Machine-learning estimates, not calculations

When a hexagonal Ti(0001)/cubic CsF(100) stack is calculated with ML-estimated r2SCAN+rVV10 (remark: this method failed a lab check: work of separation), the W_sep is 0.7 J/m^2.

We ran ML-estimated r2SCAN+rVV10 on P6/mmm AlB2(0001) on P-3m1 AgScSe2(0001) (remark: this method failed a lab check: work of separation) and found that its W_sep is 1.4 J/m^2.

We ran ML-estimated r2SCAN+rVV10 on an α-V3S(101)/monoclinic MgV2O6(001) stack (remark: this method failed a lab check: work of separation) and found that its W_sep is 2.3 J/m^2.

When a cubic Li2Se(110)/PbFCl-type BaHBr(001) stack is calculated with ML-estimated r2SCAN+rVV10, the W_sep is 0.2 J/m^2.

We ran ML-estimated r2SCAN+rVV10 on a cubic ScSb(100)/cubic CrN(100) stack (remark: this method failed a lab check: work of separation) and found that its W_sep is 1.3 J/m^2.

We ran ML-estimated r2SCAN+rVV10 on a tetragonal CoPt(100)/TaN(10-10) (P-6m2) stack and found that its W_sep is 2.8 J/m^2.

We ran ML-estimated r2SCAN+rVV10 on Pm-3m SmRh(110) on R-3m B(01-12) (remark: this method failed a lab check: work of separation) and found that its W_sep is 3.6 J/m^2.

When C2/m TiO(20-1) on Fm-3m SrTe(100) is calculated with ML-estimated r2SCAN+rVV10 (remark: this method failed a lab check: work of separation), the W_sep is 0.7 J/m^2.

When a trigonal ThCu2P2(10-11)/trigonal HfS2(0001) stack is calculated with ML-estimated r2SCAN+rVV10, the W_sep is 0.6 J/m^2.

We ran ML-estimated r2SCAN+rVV10 on I4/mcm CoSn2(101) on Fm-3m NbC(100) and found that its W_sep is 1.4 J/m^2.

When a CrB-type NiB(111)/hexagonal ZnS(10-10) stack is calculated with ML-estimated r2SCAN+rVV10 (remark: this method failed a lab check: work of separation), the W_sep is 1.1 J/m^2.

We ran ML-estimated r2SCAN+rVV10 on the V(110)–Sn-terminated Zr2SnC(0001) interface (remark: this method has passed no lab check, and failed one on pairs that react) and found that its W_sep is 3.7 J/m^2.

When a hexagonal GaN(11-20)/tetragonal NiSi3P4(101) stack is calculated with ML-estimated r2SCAN+rVV10, the W_sep is 1.6 J/m^2.

When a cubic PdCu3(100)/cubic VH2(111) stack is calculated with ML-estimated r2SCAN+rVV10, the W_sep is 2.7 J/m^2.

We ran ML-estimated r2SCAN+rVV10 on an AlB2-type YSi2(11-20)/fluorite ThO2(111) stack (remark: this method failed a lab check: work of separation) and found that its W_sep is 1.2 J/m^2.

We ran ML-estimated r2SCAN+rVV10 on a B2 TiTc(100)/rock-salt CdO(100) stack (remark: this method failed a lab check: work of separation) and found that its W_sep is 3.2 J/m^2.

We ran ML-estimated r2SCAN+rVV10 on a cubic AuZn(100)/tetragonal ZrSiS(001) stack and found that its W_sep is 1 J/m^2.

We ran ML-estimated r2SCAN+rVV10 on a L12 NbIr3(110)/cubic LaPb3(110) stack and found that its W_sep is 3.2 J/m^2.

When Pb(001) on SrMoO4(112) (scheelite structure) is calculated with ML-estimated r2SCAN+rVV10 (remark: this method failed a lab check: a work of adhesion's change between two substrates), the W_sep is 0.4 J/m^2.

We ran ML-estimated r2SCAN+rVV10 on a Td-WTe2(001)/CrB-type TaB(010) stack and found that its W_sep is 2.1 J/m^2.

We ran ML-estimated r2SCAN+rVV10 on a tetragonal Ni2B(211)/orthorhombic V6Si5(010) stack and found that its W_sep is 4.2 J/m^2.

When a cubic Ir(111)/cubic Cu3Au(100) stack is calculated with ML-estimated r2SCAN+rVV10, the W_sep is 4.3 J/m^2.

When a tetragonal MnIr(101)/hcp Os(0001) stack is calculated with ML-estimated r2SCAN+rVV10, the W_sep is 5.5 J/m^2.

When Pnnm PtGe2(010) on Pm-3m ScPd3(110) is calculated with ML-estimated r2SCAN+rVV10, the W_sep is 3.2 J/m^2.

When a cubic YIr2(100)/cubic FeRh(110) stack is calculated with ML-estimated r2SCAN+rVV10, the W_sep is 3.9 J/m^2.

We ran ML-estimated r2SCAN+rVV10 on the Zn(0001)–CaWO4(112) interface (remark: this method failed a lab check: a work of adhesion's change between two substrates) and found that its W_sep is 0.4 J/m^2.

When a bcc Cr(100)/orthorhombic Nb2C(100) stack is calculated with ML-estimated r2SCAN+rVV10, the W_sep is 3.6 J/m^2.

We ran ML-estimated r2SCAN+rVV10 on C2/m Pt3Si(10-1) on Fm-3m Xe(111) (remark: this method failed a lab check: work of separation) and found that its W_sep is 0.3 J/m^2.

When a CsCl-type PrHg(110)/fcc Ni(111) stack is calculated with ML-estimated r2SCAN+rVV10, the W_sep is 3.1 J/m^2.

When Fm-3m Co2MnSi(110) on I-42d CuInSe2(110) is calculated with ML-estimated r2SCAN+rVV10 (remark: this method failed a lab check: work of separation), the W_sep is 1.8 J/m^2.

When Pm-3m Pd3Sn(100) on I-42m Ag2ZnSnS4(001) is calculated with ML-estimated r2SCAN+rVV10 (remark: this method failed a lab check: work of separation), the W_sep is 1.6 J/m^2.

We ran ML-estimated r2SCAN+rVV10 on a cubic ErSb(100)/tetragonal YSi2(001) stack and found that its W_sep is 1.2 J/m^2.